Surrogate-model predictions

Task: estimate the estimated HSE06 result for migration of the Ta interstitial in ZnTe [F-43m] (zinc-blende, q = +3).
Answer: migration barrier 1.5 eV

Task: estimate the ML-estimated r2SCAN result for migration of the Si interstitial in WS$_2$ [P6$_3$/mmc] (bulk 2H, q = 0).
Answer: migration barrier 1.11 eV

Task: estimate the ML-predicted HSE06 result for migration of the W interstitial in Ga$_2$O$_3$ [C2/m] (β-phase, q = +2).
Answer: migration barrier 1.35 eV

Q: What does ML-estimated r2SCAN give for Si-vacancy-assisted migration of Si-site Co in Si [Fd-3m] (diamond-cubic, q = +1)?
A: The migration barrier is 1.27 eV.

Task: estimate the surrogate r2SCAN result for O-vacancy-assisted migration of O-site F in TiO$_2$ [P4$_2$/mnm] (rutile, q = +1).
Answer: migration barrier 1.71 eV

Q: What does ML-HSE06 give for Al-vacancy-assisted migration of Al-site Cd in Al$_2$O$_3$ [C2/m] (θ-phase, q = -4)?
A: The migration barrier is 2.43 eV.

Q: What does ML-predicted r2SCAN give for migration of the Pd interstitial in ZnS [F-43m] (zinc-blende, q = 0)?
A: The migration barrier is 0.56 eV.

Q: What does ML-estimated r2SCAN give for Sn-vacancy-assisted migration of Sn-site As in SnO$_2$ [P4$_2$/mnm] (rutile, q = -3)?
A: The migration barrier is 2.68 eV.

Q: What does ML-estimated HSE06 give for migration of the Si interstitial in SnO [P4/nmm] (tetragonal, q = +2)?
A: The migration barrier is 1.14 eV.

Q: What does ML-r2SCAN give for migration of the Pd interstitial in HfO$_2$ [P2$_1$/c] (monoclinic, q = 0)?
A: The migration barrier is 2.37 eV.

Task: estimate the ML-estimated r2SCAN result for Si-vacancy-assisted migration of Si-site Ta in SiC [F-43m] (3C, q = 0).
Answer: migration barrier 4.88 eV

Task: estimate the surrogate r2SCAN result for Sb migration by the vacancy mechanism in Sc2O3 [Ia-3] (bixbyite, on Sc's site, paired with a vacancy of Sc, charge -1).
Answer: migration barrier 2.68 eV